formula & symmetry & functional & plasma frequency [eV] \\
\hline
Ga$_{2}$Cu$_{2}$PtWZr$_{2}$ & P6$_{3}$/mmc, no. 194 & ML-r²SCAN & 2.90 \\
CaTe$_{3}$ & Cmcm, no. 63 & ML-r2SCAN+rVV10 & 6.44 \\
Hf3Li3O & Fd-3m & ML-r²SCAN & 2.01 \\
La2Ni3In & R-3m & ML-r²SCAN & 3.84 \\
Ir$_{4}$RhY$_{5}$ & P4/mmm, no. 123 & ML-r²SCAN & 3.87 \\
Au$_{4}$Er & I4/m, no. 87 & ML-r²SCAN & 5.05 \\
Zn$_{16}$Cr$_{2}$Ge & R3m, no. 160 & ML-r²SCAN & 3.51 \\
AuLa$_{4}$Te$_{2}$Se & P2/m, no. 10 & ML-r2SCAN+rVV10 & 2.31 \\